A machine-learned model estimated all of the following values to approximate the stated functional; they are not calculations or measurements. Some random noise has been added.

For reference, the ML-estimated HSE06 pair stabilization energy (energy saved by combining two neutral defects into a neutral complex) for the As-on-O substitution as a nearest neighbour of Zr substituting for Hf in hafnon, HfSiO4 is -0.1 eV.
Applied to Rh(111) deposited over N at 1/4 monolayer coverage on MgO(110) (rock salt structure) (remark: this method failed a lab check: a work of adhesion's change between two substrates), ML-estimated r2SCAN+rVV10 gives the relaxed work of separation (impurity left on the energetically preferred surface) as 1.5 J/m².
When In at a site normally held by Si adjacent to a single Nb atom replacing Si in silicon is treated with ML-estimated HSE06, the pair binding strength (energy by which the neutral pair lies below its separate neutral constituents) is 2.01 eV.
The pair binding energy for the Al_Si substitutional defect directly beside Ti at an interstitial site in Si (remark: all defects neutral), according to ML-estimated HSE06, is about 1.7 eV.
Result for an interstitial Nb atom in the first coordination shell of substitutional N on the O site in crystalline InGaZnO4, with Ga and Zn ordered in rows, ML-estimated HSE06 level, complex binding energy (sum of the two neutral formation energies minus that of the neutral pair): 3.50 eV.
When an extra Fe atom between lattice sites next to N at a site normally held by Si in SiGe, ordered as zinc blende (the real alloy is random) is treated with ML-estimated HSE06, the neutral-pair binding energy (positive when the pair is more stable than its separate neutral parts) is 1.7 eV.
For a system consisting of Sn(100) on SiC(11-20) (4H structure) with Zr at a dose of 5.6e14 cm^-2 where the two meet (remark: this method failed its lab check), the ML-estimated r2SCAN+rVV10 work of separation (relaxed separated slabs minus the joined interface, per unit area, with the impurity on its preferred side) is 2.5 J/m².
Q: What is the ML-estimated HSE06 binding energy (neutral pair relative to its separate neutral parts, positive if bound) for the Hf_i defect and a single Mo interstitial side by side in CdTe? A: 2.2 eV.
We report the ML-estimated r2SCAN segregation energy (final minus initial energy as the dopant leaves the semiconductor interior for the best interface site) for ZrCu5 on Si(111) with one As atom in place of a host Si atom at the interface (remark: an idealized interface) as -0.9 eV.
ML-estimated HSE06 puts the neutral complex binding energy for S occupying one N site directly beside Y substituting for Al in wurtzite AlN at 0.3 eV.
The value we adopt for the ML-estimated HSE06 overall cluster binding energy (all species neutral, positive when more stable than the fully separated parts) of a single Mg4V defect in silicon is 5.9 eV.
With the ML-estimated HSE06 functional, the binding energy (energy released when two neutral defects form a neutral pair) for a pair of adjacent defects in monolayer MoSe2 comprising an adsorbed Zr atom and As at a site normally held by Se works out to about 0.99 eV.
In the case of the complex formed when one Li atom in an interstitial position joins a vacant site bordered by three P in substitutional positions in germanium (remark: all defects neutral), the incremental interstitial binding energy from ML-estimated HSE06 is 2.4 eV.
With the ML-estimated HSE06 functional, the neutral-state binding energy for the nearest-neighbour pair of an interstitial Ta atom and substitutional La on the Ga site in zinc-blende GaAs works out to 1.4 eV.
The value we adopt for the ML-estimated r2SCAN+rVV10 interfacial work of separation (both surfaces relaxed, impurity retained by the one that binds it more strongly) of an overlayer of Cu(111) on Sr-ended SrZrO3(101) (orthorhombic perovskite structure) with 13.4 F atoms per square nanometre at the buried interface (remark: this method failed a lab check: a work of adhesion's change between two substrates) is 1.5 J/m2.
Our ML-estimated HSE06 estimate of the pair binding energy (neutral charge states, negative if unbound) for a defect pair in rutile SnO2 with one Au atom in an interstitial position next to an interstitial Mo atom is 1.79 eV.
Question: For an interface between amorphous Ta0.7La0.3O2.2 and Si(001) containing interstitial Ni (remark: an idealized interface; a learned potential made the glass), what is the best-site segregation energy (interface minus semiconductor interior) in ML-estimated r2SCAN? Answer: -0.1 eV.
For the relaxed work of separation (cost per unit area of detaching the film, with the impurity on the more favourable face) of an overlayer of TiN(001) on B-ended MgB2(0001) (aluminium diboride structure) with H at 0.18 monolayer coverage at the buried interface (remark: this method has passed no lab check, and failed one on pairs that react), ML-estimated r2SCAN+rVV10 yields about 2.0 J/m2.
